Surrogate-model predictions

With ML-predicted r2SCAN+rVV10, we obtain for a film of Pm-3m Ca3PN (110) on Pm-3m LaAlO3 (110) an interfacial work of separation of 0.94 J/m2.